Surrogate-model predictions

ML-estimated HSE06 gives a single Ti atom replacing Si immediately neighbouring Ti at a site normally held by Si in 4H-SiC (remark: shallow levels aren't counted) a transition level above valence band (0/-1) of 2.85 eV.